KSbO<sub>3</sub>/PbSn<sub>0.5</sub>Ti<sub>0.5</sub>O<sub>3</sub> heterojunction (substrate: SrHf<sub>0.25</sub>Ti<sub>0.75</sub>O<sub>3</sub>(001))
functional: an ML model of a dielectric-dependent hybrid + SOC
remark: this method failed a lab check
electron barrier from the first layer into the second: 3.0 eV

SrSnO<sub>3</sub>/Na<sub>0.5</sub>Ag<sub>0.5</sub>TaO<sub>3</sub> heterojunction (substrate: KTaO<sub>3</sub>(001))
functional: an ML model of a dielectric-dependent hybrid + SOC
remark: this method failed a lab check
electron barrier from the first layer into the second: 0.0 eV

β-Al<sub>0.25</sub>In<sub>0.25</sub>Ga<sub>1.5</sub>O<sub>3</sub>/β-Al<sub>1.25</sub>In<sub>0.5</sub>Ga<sub>0.25</sub>O<sub>3</sub> heterojunction (substrate: β-Al<sub>0.25</sub>In<sub>0.25</sub>Ga<sub>1.5</sub>O<sub>3</sub>(−201))
functional: an ML model of a dielectric-dependent hybrid + SOC
remark: this method failed a lab check
electron barrier from the first layer into the second: 0.5 eV

PbSnO<sub>3</sub>/NaTa<sub>0.5</sub>Sb<sub>0.5</sub>O<sub>3</sub> heterojunction (substrate: KTaO<sub>3</sub>(001))
functional: an ML model of a dielectric-dependent hybrid + SOC
remark: this method failed a lab check
electron barrier from the first layer into the second: 0.7 eV

PbTiO3/KTa0.5Nb0.5O3 on Ba0.5Pb0.5TiO3(001)
functional: an ML model of a dielectric-dependent hybrid + SOC
remark: this method failed a lab check
electron barrier from the first layer into the second: -0.2 eV

CaZr<sub>0.25</sub>Hf<sub>0.75</sub>O<sub>3</sub>/Sr<sub>0.5</sub>Ca<sub>0.5</sub>HfO<sub>3</sub> heterojunction (substrate: KTa<sub>0.25</sub>Sb<sub>0.75</sub>O<sub>3</sub>(001))
functional: an ML model of a dielectric-dependent hybrid + SOC
remark: this method failed a lab check
electron barrier from the first layer into the second: 0.0 eV

Sr<sub>0.5</sub>Pb<sub>0.5</sub>Ti<sub>0.75</sub>Ge<sub>0.25</sub>O<sub>3</sub>/CaSn<sub>0.5</sub>Ge<sub>0.5</sub>O<sub>3</sub> heterojunction (substrate: SrHf<sub>0.25</sub>Ti<sub>0.75</sub>O<sub>3</sub>(001))
functional: an ML model of a dielectric-dependent hybrid + SOC
remark: this method failed a lab check
electron barrier from the first layer into the second: 0.1 eV

β-Ga<sub>2</sub>O<sub>3</sub>/β-Al<sub>0.5</sub>In<sub>0.5</sub>GaO<sub>3</sub> heterojunction (substrate: β-Al<sub>0.75</sub>In<sub>0.5</sub>Ga<sub>0.75</sub>O<sub>3</sub>(010))
functional: an ML model of a dielectric-dependent hybrid + SOC
remark: this method failed a lab check
electron barrier from the first layer into the second: 0.0 eV

β-Al<sub>1.25</sub>In<sub>0.5</sub>Ga<sub>0.25</sub>O<sub>3</sub>/β-Al<sub>1.5</sub>Ga<sub>0.5</sub>O<sub>3</sub> heterojunction (substrate: β-Ga<sub>2</sub>O<sub>3</sub>(−201))
functional: an ML model of a dielectric-dependent hybrid + SOC
remark: this method failed a lab check
electron barrier from the first layer into the second: 0.6 eV

β-Al<sub>1.25</sub>Ga<sub>0.75</sub>O<sub>3</sub>/β-Al<sub>0.5</sub>Ga<sub>1.5</sub>O<sub>3</sub> heterojunction (substrate: β-Al<sub>0.25</sub>In<sub>0.25</sub>Ga<sub>1.5</sub>O<sub>3</sub>(−201))
functional: an ML model of a dielectric-dependent hybrid + SOC
remark: this method failed a lab check
electron barrier from the first layer into the second: -0.7 eV

β-Al1.5In0.25Ga0.25O3/β-Al1.25Ga0.75O3 on β-Al0.5In0.25Ga1.25O3(−201)
functional: an ML model of a dielectric-dependent hybrid + SOC
remark: this method failed a lab check
electron barrier from the first layer into the second: 0.0 eV

β-Ga2O3/β-Al1.5In0.5O3 on β-Al0.5In0.25Ga1.25O3(001)
functional: an ML model of a dielectric-dependent hybrid + SOC
remark: this method failed a lab check
electron barrier from the first layer into the second: 0.8 eV

PbTiO3/CaZr0.75Ti0.25O3 on KNbO3(001)
functional: an ML model of a dielectric-dependent hybrid + SOC
remark: this method failed a lab check
electron barrier from the first layer into the second: 1.2 eV

La0.5Y0.5Al0.5Sc0.5O3/SrHf0.5Sn0.5O3 on SrTiO3(001)
functional: an ML model of a dielectric-dependent hybrid + SOC
remark: this method failed a lab check
electron barrier from the first layer into the second: -0.2 eV

β-Al<sub>0.5</sub>In<sub>0.25</sub>Ga<sub>1.25</sub>O<sub>3</sub>/β-Al<sub>0.5</sub>Ga<sub>1.5</sub>O<sub>3</sub> heterojunction (substrate: β-Al<sub>0.25</sub>Ga<sub>1.75</sub>O<sub>3</sub>(010))
functional: an ML model of a dielectric-dependent hybrid + SOC
remark: this method failed a lab check
electron barrier from the first layer into the second: 0.3 eV

β-Al1.5In0.25Ga0.25O3/β-Al0.5In0.25Ga1.25O3 on β-Al0.25Ga1.75O3(001)
functional: an ML model of a dielectric-dependent hybrid + SOC
remark: this method failed a lab check
electron barrier from the first layer into the second: -0.7 eV